Machine-learning estimates, not calculations

{"compound": "h-BN", "space_group": "P63/mmc", "system": "Zr on B's site next to interstitial Li", "method": "surrogate hybrid DFT (HSE06)", "remark": "shallow levels aren't counted", "(+/0) charge transition level above the VBM [eV]": 3.05}
{"compound": "wurtzite AlN", "space_group": "P63mc, #186", "system": "manganese incorporated on the aluminum sublattice adjacent to vanadium at an interstitial site", "method": "estimated hybrid DFT (HSE06)", "remark": "shallow levels aren't counted", "acceptor ionization energy (0/−) [eV]": 4.69}
{"compound": "beta-Ga2O3", "system": "Si_O–Be_i", "method": "ML-hybrid DFT (HSE06)", "remark": "shallow levels aren't counted", "(6+/4+) charge transition level above the VBM [eV]": 1.67}
{"compound": "monoclinic HfO2", "system": "B_Hf–Sn_Hf", "method": "ML-predicted hybrid DFT (HSE06)", "remark": "shallow levels aren't counted", "(+/0) charge transition level above the VBM [eV]": 0.72}